| formula | symmetry | system | method | remark | result |
|---|---|---|---|---|---|
| PdHf₂Ge | No. 38 | - | ML-DFT (r2SCAN) | - | plasma frequency 3.89 eV |
| CdBiAgF₆ | No. 164 | - | ML-hybrid DFT (HSE06) | - | electronic permittivity 2.70 |
| magnesium tungstate (010) (P2/c) on a copper(I) chloride (111)A (F-43m) substrate | - | - | ML-r2SCAN+rVV10 | this method failed a lab check | work of separation 0.46 J/m² |
| SnHfS₄ | No. 36 | (021) facet | ML-r2SCAN+rVV10 | - | surface energy 0.33 J/m² |
| a-Ti₀.₈₇Hf₀.₁₃O₂ | - | - | ML-r2SCAN with HSE06's shift | a learned potential made the glass; this method failed a lab check | estimated Tauc gap 4.04 eV |
| In₄Al₉Sc₃N₁₆ | No. 107 | - | ML-DFT (r2SCAN) | - | mean linear thermal expansion at 300 K 4.2 ppm/K |
| potassium fluoride (100) (Fm-3m)/CdZnTe₂(112) (P-4m2) [zincblende (110)] interface | - | - | ML-r2SCAN+rVV10 with HSE06 band edges | - | valence offset (film less substrate) -3.87 eV |
| amorphous Ti32Sb33Te35 | - | - | ML-r2SCAN+rVV10 | a learned potential made the glass | density 5.64 g/cm³ |
| POF₃ (phosphorus oxyfluoride) | No. 14 | (10-1) facet | ML-r2SCAN+rVV10 | - | surface energy 0.13 J/m² |
| PtS (platinum(II) sulfide) | No. 84 | F-for-S substitution | ML-r2SCAN with HSE06 band edges | further charges may be stable | transition level above valence band (0/-1) 1.21 eV |
| a-Al₂O₃-SiO₂-Ta₂O₅ (38.7 mol% SiO₂ and 6.5 mol% Ta₂O₅, balance Al₂O₃) | - | - | ML-DFT (r2SCAN) | a learned potential made the glass | formation energy -3.05 eV/atom |
| BiCu₂Al₂PrS₂O₅ | No. 139 | - | ML-DFT (r2SCAN) | - | electronic permittivity 6.61 |
| BaP₃ | No. 12 | Ge-for-P substitution | ML-DD-RSH-CAM | further charges may be stable | transition level above valence band (0/-1) 0.43 eV |
| InIr/zirconia gate stack | - | - | ML-DFT (r2SCAN) | a learned potential made the glass | unrelaxed work of separation 0.80 J/m² |
| Gd₃GeO₅N | No. 36 | - | ML-DFT (r2SCAN) | - | estimated band gap 3.29 eV |
| copper(111)–lithium oxide (111) (antifluorite structure) interface | - | - | ML-r2SCAN+rVV10 | this method failed a lab check | work of separation 0.62 J/m² |